Task: estimate the ML-r2SCAN result for Al8B21Fe71 amorphous alloy (remark: a learned potential made the glass).
Answer: mass per unit volume 6.89 g cm⁻³

Q: What does ML-HSE06 on a learned potential's paths give for migration of the O vacancy in Al2Ba3O5Cl2 (P-3, trigonal) (ion charge: -2, path: the easiest)?
A: The diffusion energy barrier is 0.59 eV.

Task: estimate the ML-r2SCAN+rVV10 result for Fm-3m Pd(100) on I4122 CdAs2(100), fit 2 (remark: this method failed a lab check).
Answer: work of separation 2.65 J m⁻²

Q: What does ML-r2SCAN+rVV10 with HSE06 band edges give for a gallium germanium telluride (0001) [R-3m]/lithium orthotantalate (001) [C2/c] heterostructure?
A: The valence band step from Li3TaO4 to GaGeTe is 3.00 eV.

Task: estimate the ML-DD-RSH-CAM result for N vacancy in Sr4MgSi2N6 (Fddd) (remark: further charges may be stable).
Answer: donor level (+/0) above Ev 3.02 eV

Task: estimate the ML-r2SCAN result for Ca3NTe (Pm-3m, cubic).
Answer: heat of formation -1.16 eV/atom

Task: estimate the ML-r2SCAN+rVV10 result for the O-terminated PdCoO2(0001)/lead(001) interface (remark: this method failed a lab check).
Answer: work of separation 2.09 J m⁻²

Q: What does ML-r2SCAN give for amorphous Si67Al18B15 oxide (remark: a learned potential made the glass)?
A: The total dielectric constant (electronic + ionic) is 4.13.

Task: estimate the ML-r2SCAN result for Ni4ScSbAs2 (P4/mmm, tetragonal).
Answer: unscreened plasma frequency 4.42 eV

Q: What does an ML model of the study of adsorption in HSE06 (starting from r2SCAN's structures) give for the (001) surface of Pr3SbO7 (Cmcm)?
A: The E_ads of CO (HSE06) is -0.69 eV.

Task: estimate the ML-HSE06 with spin–orbit coupling result for In0.6875Al0.3125P0.875Sb0.125/InxAl1−xAs (x = 0.5625) on In0.6875Al0.3125As(001) (remark: this method failed a lab check).
Answer: valence band step from In0.5625Al0.4375As to In0.6875Al0.3125P0.875Sb0.125 0.01 eV

Task: estimate the ML-r2SCAN+rVV10 with HSE06 band edges result for Fm-3m Al(110) on R-3m RbLuSe2(0001) (remark: this method failed a lab check).
Answer: φBn 2.69 eV

Task: estimate the ML-HSE06 result for a-Al0.59La0.23Ge0.13Sc0.05O1.565 (remark: a learned potential made the glass).
Answer: estimated gap with tail states 5.24 eV

Task: estimate the ML-r2SCAN result for B34Fe53Nb13 amorphous alloy (remark: a learned potential made the glass).
Answer: mass per unit volume 7.27 g cm⁻³

Task: estimate the ML-r2SCAN+rVV10 with HSE06 band edges result for a zirconium silicon selenide (001) [P4/nmm]/barium oxide (100) [Fm-3m] Schottky contact, coincidence cell 2 (remark: this method failed a lab check).
Answer: φBn 2.63 eV

Task: estimate the ML-r2SCAN result for a Pt3Si electrode on amorphous alumina, with 7 O/nm² at the interface (remark: a learned potential made the glass).
Answer: unrelaxed W_sep 2.62 J m⁻²

Task: estimate the ML model of a dielectric-dependent hybrid with spin–orbit coupling result for barium stannate/BiAlxSc1−xO3 (x = 0.25) on BiAl0.25Sc0.75O3(001) (remark: this method failed a lab check).
Answer: conduction band step from BaSnO3 to BiAl0.25Sc0.75O3 1.29 eV

Task: estimate the ML-r2SCAN+rVV10 result for SnSrLi2O4 (Pban, orthorhombic).
Answer: electron effective mass m* 0.46 mₑ

Q: What does ML-RPBE give for the (100) face of CoV2Ti2 (I4/mmm, tetragonal)?
A: The RPBE-calculated chlorine adsorption energy ΔE_Cl* is -2.54 eV.

Q: What does ML-r2SCAN give for PtCoZrHf (F-43m, cubic)?
A: The unscreened plasma frequency is 4.11 eV.

Q: What does ML-HSE06 give for antisite Co on the Ti sublattice in Cu6CoTiBaS7 (I-42m, tetragonal) (remark: further charges may be stable)?
A: The donor level (+/0) above Ev is 0.01 eV.

Task: estimate the ML-HSE06 result for GaCd2AgS4 (I-42m, tetragonal).
Answer: ion-clamped dielectric constant 5.41

Q: What does ML-r2SCAN give for Sc6C5 (P63/mcm)?
A: The estimated bandgap energy is 0.00 eV.

Q: What does ML-r2SCAN+rVV10 with HSE06 band edges give for a copper monotelluride (001) [Pmmn]/carbon(110) [Fd-3m] Schottky contact (remark: this method failed a lab check)?
A: The φBn is 3.67 eV.

Q: What does ML-r2SCAN give for ditantalum silicide on top of zinc sulfide (110)?
A: The interface energy E_int is 1.22 J m⁻².

Task: estimate the ML-r2SCAN result for BiGeTe2I (R3m, rhombohedral).
Answer: static dielectric constant κ 50.5

Q: What does ML-r2SCAN+rVV10 give for the dititanium nitride (111)/cobalt(0001) interface (remark: this method failed a lab check)?
A: The work of separation is 3.45 J m⁻².

Task: estimate the ML-r2SCAN+rVV10 result for a-Ge14Sb40Se16Te30 (remark: a learned potential made the glass).
Answer: E_form 0.01 eV/atom

Task: estimate the ML-r2SCAN+U result for the (110) face of Rh2SeO6 (Pnnm, orthorhombic).
Answer: surface formation energy 1.14 J m⁻²

Q: What does ML-r2SCAN+rVV10 give for two-layer GaS2 (remark: this method failed a lab check)?
A: The work of separation is 0.279 J m⁻².

Q: What does ML-r2SCAN give for Ga3Cu2Y2 (Cmcm, orthorhombic)?
A: The heat of formation is -0.56 eV/atom.

Task: estimate the ML-r2SCAN+D3 result for a-As22Se78 (remark: a learned potential made the glass).
Answer: estimated band gap excluding tail states 1.60 eV